Estimates for ideal, clean interfaces

P63/mmc Hf(10-11) on Cmce LaOS(201)
functional: ML-r²SCAN+rVV10
remark: this method failed a lab check: work of separation
work of separation: 2.99 J/m^2

BaAu₂P₄ (011) (Fddd) covered by Co (0001) (P6₃/mmc)
functional: ML-r²SCAN+rVV10
remark: this method failed a lab check: work of separation
work of separation: 2.09 J/m^2

Rh (110) (Fm-3m) covered by Co₂MnSi (110) (Fm-3m)
functional: ML-r²SCAN+rVV10
work of separation: 4.71 J/m^2

Fm-3m Co2FeAl(110) on Fm-3m Rh(111)
functional: ML-r²SCAN+rVV10
work of separation: 4.83 J/m^2

Mo₂C (010) (Pbcn) covered by NbGa₃ (101) (I4/mmm)
functional: ML-r²SCAN+rVV10
work of separation: 4.06 J/m^2

P4/mmm BaNb7O9(001) on P6/mmm TaB2(10-11)
functional: ML-r²SCAN+rVV10
work of separation: 1.33 J/m^2

CdTe (100) (F-43m) covered by Li₂AgSb (100) (F-43m)
functional: ML-r²SCAN+rVV10
work of separation: 1.18 J/m^2

Cmcm TaB(010) on R-3m YOF(0001)
functional: ML-r²SCAN+rVV10
remark: this method failed a lab check: work of separation
work of separation: 1.25 J/m^2

P4/nmm BiOCl(001) on Pna21 BiInO3(100)
functional: ML-r²SCAN+rVV10
work of separation: 0.34 J/m^2

GaP (110) (F-43m) covered by HfO₂ (010) (Pbca)
functional: ML-r²SCAN+rVV10
work of separation: 1.39 J/m^2

Hf (0001) bonded to C40-structured NbSi₂ (0001)
functional: ML-r²SCAN+rVV10
remark: this method has passed no lab check, and failed one on pairs that react
work of separation: 4.29 J/m^2

Pnma PdGe(101) on Fm-3m Mg2Sn(111)
functional: ML-r²SCAN+rVV10
remark: this method failed a lab check: work of separation
work of separation: 1.6 J/m^2